Output of a DFT surrogate (not calculations)

We ran ML-r2SCAN and r2SCAN+rVV10 on tetragonal SiPbSe4 [#122] and found that its ε_inf is 9.0.
We ran ML-hybrid DFT (HSE06) on cubic rubidium strontium iridium hydride RbSrIrH6 [#216] and found that its ε_inf is 3.31.
When orthorhombic Nb3MnMg3Ba2O14 [#64] is calculated with ML-r2SCAN+U and HSE06, the ε_inf is 3.77.
We ran ML-DFT (r2SCAN) on SnAlGaO4 [P-4m2] and found that its high-frequency dielectric constant ε_∞ (r2SCAN) is 4.10.